Estimates, from a fitted model

ML-estimated volume per atom [Å³]:
Nd$_3$MoO$_7$ | 14.1
Rb$_3$V$_3$Ga$_2$O$_{12}$ | 16.2
C$_8$S$_4$INCl$_2$O | 18.6
RbNb3VBr11 (Pnma) | 28
HoMo$_2$H$_6$NO$_9$ | 11.3
NbMnP0.9As0.1 (Pnma) | 13.6
Ca$_2$B$_{2.92}$Sr$_{0.08}$K$_{13}$O$_{13}$ (P$\bar{1}$) | 17.4
Ca$_{2.62}$Cr$_{1.38}$Bi$_3$ | 29
Zr6SnS8 | 20
CeSBr | 27
Rb$_3$CaSbSe$_2$F$_4$ | 24
Ba$_2$N$_8$Se$_3$Br$_2$ | 22
BiF$_4$ | 15.0
SrSiSnSe4 | 28
Pr$_2$Zr$_3$Mo$_6$ | 20
Cs$_3$DyCl$_6$ | 38
Cd$_{0.95}$Co$_{0.05}$Te | 33
AlN$_2$TeS$_2$Cl$_5$ | 26
ZrP$_2$Si$_4$N$_2$Cl$_2$O$_6$ | 18.3
Li$_6$CrF$_{12}$ | 10.4
Ti$_3$ZnAl | 16.4
Na2Ba3V2Cl4O7 | 19.4
Cu6ReO12 | 11.6
NaGe3O3Br9H4 | 24
Ba2P4Ca3O15 | 13.2
Tl$_7$RhO$_{12}$ | 13.5
GaAs$_{0.96}$N$_{0.04}$ | 22
KSb$_3$ (Pm$\bar{3}$m) | 35
TiP$_2$H$_8$F$_6$ | 10.2
BH$_4$C$_6$SeCl$_3$Pt$_2$ | 15.6
Ho5Cl2O12 | 13.7
Rb$_{0.6}$As$_{1.4}$PtC$_2$ | 23